Learned estimates of DFT results.

Compound & Theory & Remark & per-atom formation energy [eV per atom] \\
\hline
amorphous MoC (atomic ratio Mo:C = 8:92, 2.857 g/cm3) & ML-r²SCAN+rVV10 & a learned potential made the glass & 0.6 \\
amorphous Hf₂₄.₃Ge₇.₃Ti₁.₇O₆₆.₇ & ML-r²SCAN+rVV10 & a learned potential made the glass & -3.3 \\
amorphous Al–Zr–La–O–N (15.7 at.% Al, 12.1 at.% Zr, 11.4 at.% La, 52.9 at.% O and 7.9 at.% N) & ML-r²SCAN+rVV10 & a learned potential made the glass & -3.3 \\
amorphous Ta59Ge26Bi15 oxide & ML-r²SCAN+rVV10 & a learned potential made the glass & -2.5 \\
amorphous Te32Ge10Se58 & ML-r²SCAN+rVV10 & a learned potential made the glass & 0.0 \\
amorphous Zn₂₇.₇Si₁₄.₉O₅₇.₄ & ML-r²SCAN+rVV10 & a learned potential made the glass & -2.2 \\
amorphous Si:H (52 at.% Si and 48 at.% H, 1.885 g/cm3) & ML-r²SCAN+rVV10 & a learned potential made the glass & 0.2 \\
amorphous Sc₁₅.₄Zr₁₁.₈Hf₈.₆O₆₄.₁ & ML-r²SCAN+rVV10 & a learned potential made the glass & -3.7 \\
amorphous YGeSbSe (atomic ratio Y:Ge:Sb:Se = 22:50:13:15) & ML-r²SCAN+rVV10 & a learned potential made the glass & -0.5 \\
amorphous Sb37As13In50 & ML-r²SCAN+rVV10 & a learned potential made the glass & -0.1 \\
non-crystalline Hf–Nb–O (29.9 at.% Hf, 3 at.% Nb and 67.2 at.% O) & ML-r²SCAN+rVV10 & a learned potential made the glass & -3.6 \\
amorphous ZrAl (atomic ratio Zr:Al = 74:26) & ML-DFT-r2SCAN & a learned potential made the glass & -0.1 \\